| Compound | Method | Estimated second layer's gap [eV] |
|---|---|---|
| In₀.₃₁₂₅Ga₀.₆₈₇₅As₀.₁₂₅Sb₀.₈₇₅/Al₀.₃₇₅In₀.₆₂₅As interface on a (110) GaSb substrate | ML-HSE06 + SOC | 0.66 |
| Si₀.₄₃₇₅Ge₀.₄₃₇₅Sn₀.₁₂₅/Ge₀.₂₈₁₂₅Si₀.₇₁₈₇₅ interface on a (110) Si₀.₆₂₅Ge₀.₃₇₅ substrate | ML-HSE06 + SOC | 1.02 |
| In₀.₇₅Ga₀.₂₅As₀.₅₆₂₅P₀.₄₃₇₅/Al₀.₆₈₇₅In₀.₃₁₂₅As interface on a (001) GaP substrate | ML-HSE06 + SOC | 1.25 |
| In0.3125Ga0.6875As/In0.375Al0.625Sb on In0.5Ga0.5As(001) | ML-HSE06 + SOC | 0.79 |
| In₀.₃₇₅Ga₀.₆₂₅As₀.₈₁₂₅Sb₀.₁₈₇₅/Ga₀.₃₁₂₅In₀.₆₈₇₅Sb interface on a (001) GaSb substrate | ML-HSE06 + SOC | 0.166 |
| Ga₀.₅₆₂₅In₀.₄₃₇₅As/ZnSe interface on a (110) GaAs₀.₂₅P₀.₇₅ substrate | ML-HSE06 + SOC | 2.29 |
| In₀.₁₂₅Al₀.₀₆₂₅Ga₀.₈₁₂₅As/Al₀.₆₈₇₅Ga₀.₃₁₂₅As₀.₇₅Sb₀.₂₅ interface on a (001) GaAs substrate | ML-HSE06 + SOC | 1.41 |
| In₀.₀₆₂₅Al₀.₄₃₇₅Ga₀.₅N/Ga₀.₁₂₅Al₀.₈₇₅N interface on a (0001) AlN substrate | ML-HSE06 + SOC | 5.41 |